Task: estimate the ML-r2SCAN+rVV10 on a learned potential's paths result for Ba vacancy migration in BaBi₂O₄ (space group C2/m, monoclinic) (ion charge: 2, path: the easiest).
Answer: diffusion barrier 0.85 eV

Q: What does ML-r2SCAN+rVV10 with HSE06 band edges give for an Y-on-S antisite defect (Y_S) in Li₃YBi₂S₆ (space group C2/m, monoclinic) (in the growth that favours it most) (remark: further charges may be stable)?
A: The ΔH_f (E_F = E_VBM + E_g/2) is 3.49 eV.